Source of all values: a machine-learned model estimating the named method's output, not calculations or measurements. Some random noise has been added.

For the solute segregation energy (energy with the dopant at its preferred interface site less that with it in the semiconductor) for the Sn_Ge substitutional defect at the Ge (111) face beneath a layer of Ag (remark: an idealized interface), the surrogate DFT (r2SCAN) value is about -0.41 eV.
For reference, the surrogate DFT (r2SCAN) segregation energy (energy change on moving the dopant from inside the semiconductor to its most stable interface site) for the W interstitial at the interface of Si (100) with an overlayer of BaSi (remark: an idealized interface) is about -1.4 eV.
For substitutional Ga on the Si site at the interface of SiGe (100) with an overlayer of Na (remark: an idealized interface), the surrogate DFT (r2SCAN) segregation energy (best interface site versus semiconductor bulk, negative values favour pile-up) is about -0.8 eV.
When an interstitial Zr atom located at the Si (111)/PdGe boundary (remark: an idealized interface) is treated with surrogate DFT (r2SCAN), the segregation energy is -1.9 eV.
